Values estimated by a neural network for known or invented materials (not simulated directly)

We ran ML-DFT (r2SCAN) on the Y-Zn-Ti compound YZn2Ti2 (I4/mmm) and found that its estimated energy band gap is 0.00 eV.
When Ti8C7N (Fm-3m) is calculated with ML-DFT (r2SCAN), the estimated energy band gap is 0.00 eV.
When the copper phosphide Cu7P (Fm-3m) is calculated with ML-DFT (r2SCAN), the estimated energy band gap is 0.00 eV.
When the sodium barium niobium oxide Na3BaNb4O12 (P-1) is calculated with ML-DFT (r2SCAN), the estimated energy band gap is 0.00 eV.